# Properties predicted by machine learning for known or invented materials (not first-principles results)

Calculations on F-43m ZnTe(110) deposited on P6222 NbSi2(10-10), coincidence cell 2 with ML-r2SCAN+rVV10 (remark: this method failed a lab check) yield an interface separation energy of 1.36 J/m2.
Calculations on Cmcm CaAg(001) deposited on Pm-3m VTc(110) with ML-r2SCAN+rVV10 (remark: this method failed a lab check) yield an interface separation energy of 2.55 J/m2.
Calculations on P63/mmc RhTe(10-11) deposited on P4/nmm InBi(001) with ML-r2SCAN+rVV10 (remark: this method failed a lab check) yield an interface separation energy of 0.88 J/m2.
With ML-r2SCAN+rVV10, we obtain for Pca21 HfO2(110) deposited on I4/mmm KrF2(101) (remark: this method failed a lab check) an interface separation energy of 1.53 J/m2.
With ML-r2SCAN+rVV10, we obtain for Pmc21 AlGaN2(100) [wurtzite (11-20)] deposited on Fm-3m SrS(100) (remark: this method failed a lab check) an interface separation energy of 0.83 J/m2.
With ML-r2SCAN+rVV10, we obtain for Pm-3m Ba3SnO(100) on R-3m Ca2AsI(0001) (remark: this method failed a lab check) an interface separation energy of 0.52 J/m2.
Calculations on Im-3m Ir3Ge7(110) deposited on I4/mcm CuAl2(101), coincidence cell 2 with ML-r2SCAN+rVV10 (remark: this method failed a lab check) yield an interface separation energy of 2.35 J/m2.
Calculations on Fm-3m LaS(100) deposited on P6/mmm CoSn(0001), coincidence cell 2 with ML-r2SCAN+rVV10 (remark: this method failed a lab check) yield an interface separation energy of 2.08 J/m2.
With ML-r2SCAN+rVV10, we obtain for Ia-3 Gd2O3(110) deposited on Fm-3m RbF(100) (remark: this method failed a lab check) an interface separation energy of 0.84 J/m2.
With ML-r2SCAN+rVV10, we obtain for Fd-3m CoCr2O4(100) deposited on I4/mmm SnF4(001) (remark: this method failed a lab check) an interface separation energy of 1.71 J/m2.
With ML-r2SCAN+rVV10, we obtain for Cmcm TiSi2(010) deposited on R-3m Th3N4(0001) (remark: this method failed a lab check) an interface separation energy of 2.00 J/m2.
Calculations on P21/m ZrS3(001) deposited on P-3m1 Ge2As2Te5(0001) with ML-r2SCAN+rVV10 (remark: this method failed a lab check) yield an interface separation energy of 0.29 J/m2.
Calculations on Pnnm CrB4(101) deposited on P42/mnm TiO2(101) with ML-r2SCAN+rVV10 (remark: this method failed a lab check) yield an interface separation energy of 2.10 J/m2.
Calculations on Pm-3m ScAl3(100) deposited on Fm-3m Pt(111) with ML-r2SCAN+rVV10 (remark: this method failed a lab check) yield an interface separation energy of 5.03 J/m2.
With ML-r2SCAN+rVV10, we obtain for Cmcm LaRh(010) on Fd-3m PrMg2(100) (remark: this method failed a lab check) an interface separation energy of 1.60 J/m2.
Calculations on Fm-3m Cu(111) deposited on P-4m2 HgCdTe2(100) [zincblende (110)] with ML-r2SCAN+rVV10 (remark: this method failed a lab check) yield an interface separation energy of 1.31 J/m2.